compound; space group; theory; remark; top zone-centre optical mode [cm-1]
CuTe; P63/mmc; ML-HSEsol; without LO-TO splitting; 195
CaIr2Ge2; I4/mmm; ML-r2SCAN; without LO-TO splitting; 271
Na6Ge10Te2Se11; Fm-3m; ML-r2SCAN+rVV10; without LO-TO splitting; 230
NbMnB4; I-4m2; ML-r2SCAN; without LO-TO splitting; 912
Cr2F5; C2/c; ML-r2SCAN+U; without LO-TO splitting; 624
Ba2GeO4; Fd-3m; ML-PBEsol+U; without LO-TO splitting; 728
Na4TaSb3O12; R3m; ML-HSE06; without LO-TO splitting; 903
Mg7Ag14Bi7W2N3O7; P4/mmm; ML-r2SCAN; without LO-TO splitting; 732
Cu2HgSbSe2S2; C2; ML-r2SCAN+rVV10; without LO-TO splitting; 302
MgTiF6·2H2O; P21/c; ML-r2SCAN; without LO-TO splitting; 3752
Ga2Si2O7; C2/m; ML-PBE0; without LO-TO splitting; 1178
AgSbTe3; P21/m; ML-r2SCAN+rVV10; without LO-TO splitting; 170
LaMgGaTe4; I222; ML-r2SCAN; without LO-TO splitting; 262
CaFe2O4-type BaDy2S4; -; ML-HSE06; without LO-TO splitting; 332
Si2BVO8; P-1; ML-r2SCAN; without LO-TO splitting; 1236
LiBeSiAgS4; I-42m; ML-r2SCAN; without LO-TO splitting; 568
Mg2AlVN4; I-4; ML-r2SCAN+rVV10; without LO-TO splitting; 833
axinite-(Fe) (Ca2FeAl2HSi4BO16); -; ML-r2SCAN+U; without LO-TO splitting; 2149
HgTeO3; P-1; ML-r2SCAN+rVV10; without LO-TO splitting; 744
Lu3ScSnO8; Cm; ML-PBE0; without LO-TO splitting; 673
Ca2Gd6Ta2WO19; R-3; ML-r2SCAN; without LO-TO splitting; 826
Ni3O4; Cmcm; ML-r2SCAN+U; without LO-TO splitting; 647
CsAg2Br3; Pnma; ML-r2SCAN+rVV10; without LO-TO splitting; 167
ZnMnCr4Se8; F-43m; ML-r2SCAN+rVV10; without LO-TO splitting; 292
CsTlBr4; P212121; ML-r2SCAN+rVV10; without LO-TO splitting; 207
KNaCuP; P21/m; ML-HSEsol; without LO-TO splitting; 368
Li2BaMgI6; P21; ML-r2SCAN; without LO-TO splitting; 283
AcZrNbSe6; P21/c; ML-PBE0; without LO-TO splitting; 269
Zn2CoF6; C2/c; ML-r2SCAN+U; without LO-TO splitting; 530
ScAgS2; P3m1; ML-r2SCAN+rVV10; without LO-TO splitting; 360
Ba2LaSc2SbAs2O12; R32; ML-r2SCAN; without LO-TO splitting; 774
double perovskite LiNd2OsO6; -; ML-r2SCAN+U; without LO-TO splitting; 713